# Surrogate-model predictions for materials that may not exist

- ordered Mg<sub>0.25</sub>Zn<sub>0.75</sub>Al (space group R-3m): ML-DFT-r2SCAN width of hyperbolic range 0.000 eV
- HfY<sub>2</sub>C<sub>2</sub> (space group Immm): ML-DFT-r2SCAN interband ε2 (2 eV) 10.3